Neural-network predictions for materials that may not exist (not simulated directly).

Rb4HgP2 (R-3m) (temperature: 300 K) was studied in ML-r²SCAN+rVV10, where its κ_lat equals 1.06 W/(m K). Within ML-r2SCAN meta-GGA, Y4RhSb (P21/m) is found to have a volume-normalised absorption cross-section of a small spherical particle in water over 400–700 nm of 16.9 μm²/μm³.